Estimates, from a fitted model

Columns: ML-estimated incompressibility [GPa]; ML-estimated ΔH_f [eV/atom]
Al0.27Fe0.73HO2: 155 -1.75
BH6Na3: 18.8 -0.30
tin molybdenum nitride Sn2Mo3N: 186 -0.16
Sr2LuSbO6: 151 -3.04
Ni-Cu compound NiCu2: 155 -0.01
Be3O12SSi3Zn4: 137 -2.62
zirconium antimonide ZrSb12: 44.5 -0.15
C4FeNaO4: 33.5 -0.92
Sc0.0005Ti0.0095GeTe: 36.1 -0.22
F7GeTa: 22.8 -2.92
Ti2.4Hf0.6GeC2: 182 -0.91
AlVO4: 120 -2.80
Sm0.95Er0.05AlO3: 195 -3.72
Re-Fe compound Re7Fe3: 328 0.00
neodymium nickel rhodium selenide Nd2NiRh2Se7: 82 -1.12
C4N7SrYb: 62 -0.58